Crystal & Symmetry & System & Theory & Remark & E(+/0) - E$_{VBM}$ [eV] \\
\hline
magnesium metagermanate & #63 & hydrogen interstitial & ML-HSE06 & further charges may be stable & 4.6 \\